Rough figures, taken from calculations and perturbed at random.

The grain boundary segregation energy per defect obtained with approximate r²SCAN for a (11-24) GB in Ru (configuration 2) with interstitial S at site 2 is about -2.37 eV.
Density functional theory with approximate r2SCAN (VASP, on a learned potential's structure, coarse mesh) puts the grain boundary segregation energy per defect for a Σ7(123) grain boundary in Mo, second form, with C in hole 1 and C for its tight atom at -1.4 eV.
Approximate r2SCAN (Ansatz, on a learned potential's structure, mesh ang: 32) grain boundary segregation energy per defect for the Cl-doped Ir Σ5(210) grain boundary (substitution at the loose site): -2.55 eV.
Approximate LDA (Quantum ESPRESSO, on a learned potential's structure, grain ang: 16, mesh ang: 48) | a Σ3(111) grain boundary in Rh with H in hole 1 | grain boundary segregation energy per defect | about 0.23 eV
If approximate r²SCAN is used for the Ru (21-30) grain boundary with substitutional O at the loose site and substitutional S at the tight site, the resulting grain boundary segregation energy per defect is -1.8 eV.
The table lists the approximate r2SCAN (VASP, on a learned potential's structure, cutoff ev: 450, mesh ang: 32, semicore: True) grain boundary segregation energy per defect for a Σ7(123) grain boundary in Mo, second form, with C for its tight atom as -2.8 eV.
Property: grain boundary segregation energy per defect; system: a Σ13(510) grain boundary in Cu with C in hole 1 and O for its roomy atom and its tight atom taken out; approximate HSE06 (Ansatz, on a learned potential's structure, coarse mesh) value: -0.63 eV.
In the case of a (20-23) grain boundary in ruthenium with carbon occupying interstitial position 1, the grain boundary segregation energy per defect from approximate r2SCAN (Ansatz, relaxing) is -1.3 eV.
Next is a (10-13) grain boundary in Ru with interstitial C at site 1 and substitutional C at the tight site, where approximate r2SCAN (Ansatz, relaxing) puts the grain boundary segregation energy per defect at 0.10 eV.
